Rough figures, taken from calculations and perturbed at random.

With exchange and correlation described by approximate r2SCAN+rVV10, the unrelaxed work of separation W_sep for the 1L InSe/Rh(111) interface is 1.53 J/m2.
Estimated solute-vacancy binding energy (positive = attractive) for Ga migration by the vacancy mechanism in Cu (Fm-3m, fcc, on Cu's site, paired with a vacancy of Cu) (approximate r²SCAN): 0.2 eV.
The approximate HSE06 functional places the (2+/1+) defect level below the bottom of the conduction band for P on Si's site next to interstitial N in 4H-SiC (P63mc) at about 3.2 eV.
Turning to monoclinic Cu₂GeS₃(010) grown on zinc-blende AlSb(110), the approximate r2SCAN+rVV10 with HSE06 band edges conduction band discontinuity ΔEc (positive if higher in Cu₂GeS₃) amounts to -0.38 eV.
The value we adopt for the approximate HSE06 binding energy (energy released on pairing) for neutral pair from neutral constituents of the tantalum–vacancy complex (TaMo–VMo) in 2H-MoS₂ (P6₃/mmc) is 0.96 eV.
What does approximate r²SCAN give for the lowest energy found relative to the nearest-neighbour configuration for defects 3.53 Å apart in charge state +1 of the hafnium–sulfur complex (HfGa–SO) in β-Ga₂O₃? -0.47 eV.
Modelling B for Si in plane 5 (site 1, with 4 Si as neighbours) at a contact of amorphous Ti0.50Si0.50 on Si, sample 1 with approximate r2SCAN (VASP, relaxed, k points: 4), one finds that the E_seg relative to the bulk is -0.61 eV.
Turning to the B-on-Si substitution with 4 Ti and 4 Si neighbours in the film of the a-Ti₀.₃₃Si₀.₆₇-on-Si contact (site 12, sample 1), the approximate HSE06 + SOC electron Schottky barrier shift ΔφBn amounts to about 0.0 eV.
For Cl on O's site next to Sn on Zn's site in wurtzite ZnO (P63mc), the approximate HSE06 (3+/1+) defect level above the top of the valence band is about 2.35 eV.
In approximate HSE06, the binding energy (energy released on pairing) for neutral pair from neutral constituents associated with the titanium–vacancy complex (TiHf–VSi) in HfSiO₄ (I4₁/amd) (remark: Ti_Hf–v_Si(0) can rearrange into a lower defect; the host may rearrange around Ti_Hf–v_Si(0); Ti_Hf–v_Si can rearrange into a lower defect; v_Si(0) can rearrange into a lower defect; v_Si can rearrange into a lower defect) is 0.48 eV.
The approximate r²SCAN data give the binding energy (energy released on pairing) for La_Hf[1-] + N_O[3+] → (La_Hf-N_O)[2+] for the lanthanum–nitrogen complex (LaHf–NO) in m-HfO₂ (remark: La_Hf–N_O(+2) has rearranged away from the named sites; the host may rearrange around La_Hf–N_O(+2); the host may rearrange around N_O(+3)) as about 1.3 eV.
We report the approximate HSE06 binding energy (energy released on pairing) for Al_Si[1+] + Hf_Si[0] → (Al_Si-Hf_Si)[1+] for Al on Si's site next to Hf on Si's site in alpha-quartz SiO2 (P3221) (remark: the host may rearrange around Al_Si–Hf_Si(+1)) as about 0.2 eV.
